Learned estimates of DFT results (not simulated directly).

compound & space group & system & method & remark & result \\
\hline
Zr₅Sn₃ & P6₃/mcm & - & ML-r2SCAN & - & bulk modulus 113 GPa \\
LiTcTiO₄ & P4₃22 & - & ML-HSE06 & - & predicted band gap 2.46 eV \\
TmPt₂Si₂ & I4/mmm & (1 0 1) slab & ML-r2SCAN+rVV10 & - & surface energy 1.71 J/m² \\
Ga₂Ti₂O₇ & Fd3̄m & - & ML-r2SCAN & - & predicted band gap 2.40 eV \\
SrRh₂Zn₂ & I4/mmm & (1 1 4) slab & ML-r2SCAN & - & surface energy 1.18 J/m² \\
WGe2 on GaP(110) & - & - & ML-r2SCAN & - & interface energy 1.20 J/m² \\
LiTiPd₆ & Fm3̄m & (1 1 1) slab & ML-r2SCAN & - & surface energy 1.51 J/m² \\
Y₄SiSe₃ & Pm3̄m & - & ML-r2SCAN & - & shear modulus 51 GPa \\
SrCa₂RuH₈ & P3̄m1 & temperature: 300 & ML-r2SCAN & - & mean lattice thermal conductivity with one isotope of each element at 300 K by the Boltzmann equation in r2SCAN 6.2 W/(m K) \\
SrMnAsF & P4/nmm & - & ML-HSE06 & - & predicted band gap 1.83 eV \\
Ca₂LaSnO & P4/mmm & - & ML-r2SCAN & - & shear modulus 42.6 GPa \\
LiMgGa₁₀O₁₆ & Cm & (0 1 0) slab & ML-r2SCAN & - & surface energy 1.07 J/m² \\
Ga4Se3S & Cm & - & ML-r2SCAN+rVV10 & - & shear modulus 20.1 GPa \\
Rb₆Fe₅Ni₆P₆O₃₅ & P1 & - & ML-r2SCAN+U & - & hole mass 13.4 m_e \\
junction between Al₀.₆₈₇₅Ga₀.₃₁₂₅P₀.₆₂₅Sb₀.₃₇₅ and In₀.₅Ga₀.₅As₀.₉₃₇₅P₀.₀₆₂₅, coherently strained to (001)-oriented Cd₀.₆₂₅Mg₀.₃₇₅S & - & - & ML-HSE06 + spin-orbit coupling & this method failed a lab check & electron barrier from the first layer into the second -0.55 eV \\
CaLa3B4 & Pm-3m & - & ML-r2SCAN+rVV10 & - & predicted band gap 0.00 eV \\